| Formula | Symmetry | Functional | States at the Fermi level [per eV per atom] |
|---|---|---|---|
| SnGa2Zr5 | I4/mcm, tetragonal | ML-r2SCAN | 0.707 |
| RuSc6Ge2 | P-1, triclinic | ML-r2SCAN | 0.556 |
| CuIn2S4 | I-42m | ML-r2SCAN | 0.531 |
| Mg2Rh4GeSn | P4/mmm, tetragonal | ML-r2SCAN | 0.322 |
| InAuPdNi | F-43m, cubic | ML-r2SCAN | 0.493 |
| BiS2 | P63/mmc, hexagonal | ML-r2SCAN+rVV10 | 0.483 |
| PtSnSi | P-62m, hexagonal | ML-r2SCAN | 0.336 |
| CoCaAs2 | Cmcm, orthorhombic | ML-r2SCAN | 0.417 |
| Pt5Ir4Ti5Hf2 | I4/m, tetragonal | ML-r2SCAN | 0.470 |
| Rh3Pd18ZrLi15 | P4/nmm, tetragonal | ML-r2SCAN | 0.437 |
| PtCuMg4Ca2 | Pmn21, orthorhombic | ML-r2SCAN | 0.509 |
| Ti4GaC2S | P-6m2, hexagonal | ML-r2SCAN | 0.271 |
| PtBa4Cl4 | C2/m, monoclinic | ML-r2SCAN+rVV10 | 0.353 |
| RhAl2Se5 | Pm, monoclinic | ML-r2SCAN+rVV10 | 0.268 |
| Sc3Y2Se5 | R-3m, rhombohedral | ML-r2SCAN | 0.568 |
| Zn6TiHf2 | P6/mmm, hexagonal | ML-r2SCAN | 0.609 |